# Output of a DFT surrogate

When (Pb,Tl)Ox-inserted amorphous SiO₂/HfO₂ (inserted cations: 75% Pb, 25% Tl) is calculated with ML-r2SCAN (remark: a learned potential made the glass; this method failed a lab check; the HfO2 is largely crystalline), the threshold voltage shift is -0.96 V.
When (Gd,Sr)Ox-inserted amorphous SiO₂/HfO₂ (inserted cations: 75% Gd, 25% Sr) is calculated with ML-r2SCAN (remark: a learned potential made the glass; this method failed a lab check; the HfO2 is largely crystalline), the threshold voltage shift is -0.67 V.
We ran ML-r2SCAN on amorphous SiO2/HfO2 with an oxide layer of 50% Ta and 50% Tm (remark: a learned potential made the glass; this method failed a lab check; the HfO2 is largely crystalline) and found that its threshold voltage shift is -0.08 V.
When (Ba,Te)Ox-inserted amorphous SiO₂/HfO₂ (inserted cations: 50% Ba, 50% Te) is calculated with ML-r2SCAN (remark: a learned potential made the glass; this method failed a lab check; the HfO2 is largely crystalline), the threshold voltage shift is -1.04 V.
When amorphous SiO2/HfO2 with an oxide layer of Sc is calculated with ML-r2SCAN (remark: a learned potential made the glass; this method failed a lab check; the HfO2 is largely crystalline), the threshold voltage shift is -0.12 V.
We ran ML-r2SCAN on (B,W)Ox-inserted amorphous SiO₂/HfO₂ at a cation dose of 10.9×10¹⁴ cm⁻² (50% B, 50% W) (remark: a learned potential made the glass; this method failed a lab check; the HfO2 is largely crystalline) and found that its threshold voltage shift is -0.21 V.
When (Sr,U)Ox-inserted amorphous SiO₂/HfO₂ (inserted cations: 75% Sr, 25% U) is calculated with ML-r2SCAN (remark: a learned potential made the glass; this method failed a lab check; the HfO2 is largely crystalline), the threshold voltage shift is -0.75 V.
When (Tc,Zr)Ox-inserted amorphous SiO₂/HfO₂ (inserted cations: 50% Tc, 50% Zr) is calculated with ML-r2SCAN (remark: a learned potential made the glass; this method failed a lab check; the HfO2 is largely crystalline), the threshold voltage shift is -0.20 V.
When amorphous SiO2/HfO2 with an oxide layer of 75% Eu and 25% V is calculated with ML-r2SCAN (remark: a learned potential made the glass; this method failed a lab check; the HfO2 is largely crystalline), the threshold voltage shift is -0.34 V.
When amorphous SiO2/HfO2 with an oxide layer of 50% Be and 50% Na, at 10.9×10¹⁴ cations/cm² is calculated with ML-r2SCAN (remark: a learned potential made the glass; this method failed a lab check; the HfO2 is largely crystalline), the threshold voltage shift is -0.87 V.
We ran ML-r2SCAN on (Zr,Sc)Ox-inserted amorphous SiO₂/HfO₂ (inserted cations: 75% Zr, 25% Sc) (remark: a learned potential made the glass; this method failed a lab check; the HfO2 is largely crystalline) and found that its threshold voltage shift is -0.09 V.
We ran ML-r2SCAN on (Ho,In)Ox-inserted amorphous SiO₂/HfO₂ (inserted cations: 50% Ho, 50% In) (remark: a learned potential made the glass; this method failed a lab check; the HfO2 is largely crystalline) and found that its threshold voltage shift is -0.23 V.
When (Lu,Ti)Ox-inserted amorphous SiO₂/HfO₂ at a cation dose of 3.6×10¹⁴ cm⁻² (50% Lu, 50% Ti) is calculated with ML-r2SCAN (remark: a learned potential made the glass; this method failed a lab check; the HfO2 is largely crystalline), the threshold voltage shift is -0.09 V.
When (Gd,Th)Ox-inserted amorphous SiO₂/HfO₂ (inserted cations: 50% Gd, 50% Th) is calculated with ML-r2SCAN (remark: a learned potential made the glass; this method failed a lab check; the HfO2 is largely crystalline), the threshold voltage shift is -0.40 V.
We ran ML-r2SCAN on amorphous SiO2/HfO2 with an oxide layer of Ti, at 3.6×10¹⁴ cations/cm² (remark: a learned potential made the glass; this method failed a lab check; the HfO2 is largely crystalline) and found that its threshold voltage shift is -0.09 V.
When (Gd,La)Ox-inserted amorphous SiO₂/HfO₂ at a cation dose of 10.9×10¹⁴ cm⁻² (50% Gd, 50% La) is calculated with ML-r2SCAN (remark: a learned potential made the glass; this method failed a lab check; the HfO2 is largely crystalline), the threshold voltage shift is -0.56 V.